compound & symmetry & case & theory & remark & result \\
\hline
YPtIn₅ & P4/mmm, tetragonal & neutral Y vacancy defect (v(Y)), Y-rich chemical potentials & ML-r2SCAN meta-GGA & - & formation energy E_f 1.91 eV \\
ordered CdTe₀.₇₅Se₀.₂₅ & I4̄2m, tetragonal & (102) slab & an ML model of the study of adsorption in HSE06 (starting from r2SCAN+rVV10's structures) & - & ΔE_S* (HSE06) 0.87 eV \\
PdReN2 & P-6m2 & (10-11) surface & an ML model of the study of adsorption in HSE06 (starting from r2SCAN's structures) & - & ΔE_H* (HSE06) -1.19 eV \\
bilayer In3S4 & - & - & ML-r2SCAN+rVV10 & this method failed a lab check & energy per unit area required to separate the layers 0.338 J/m2 \\
PaVO₅ & P4/n, tetragonal & - & ML-r2SCAN+U & - & compression modulus 80 GPa \\
Y₅Se₂S₅ & C2/m, monoclinic & neutral Se vacancy defect (v(Se)), Se-rich chemical potentials & ML-r2SCAN+rVV10 & - & formation energy E_f 4.39 eV \\
HfMoAl6 & P4/mmm & - & ML-r2SCAN meta-GGA & - & electron-phonon resistivity at 300 K 23.2 μΩ·cm \\
Ti₃Mg on a-HfSiO₄ & - & - & ML-r2SCAN meta-GGA & a learned potential made the glass & unrelaxed interfacial separation energy per unit area 2.06 J/m2 \\
cubic AgBr(110)/zircon-type HfSiO₄(101) heterointerface & - & - & ML-r2SCAN+rVV10 with HSE06 band edges & - & hole barrier from AgBr into HfSiO₄ 1.95 eV \\
GdNbO4 & C2/c & (010) surface, from the bulk band edges & ML-r2SCAN meta-GGA & - & ionization potential (IP) 7.62 eV \\
Rb₂SrZn₂O₄ & C2/m, monoclinic & - & ML-HSE06 hybrid DFT & - & estimated VBM–CBM gap 3.42 eV \\
Sr₂SnSe₄ & Cmce, orthorhombic & interstitial Se (Seᵢ), defect formation energy minimized over growth conditions & ML-r2SCAN with HSE06 band edges & further charges may be stable & defect formation energy at mid-gap 0.95 eV \\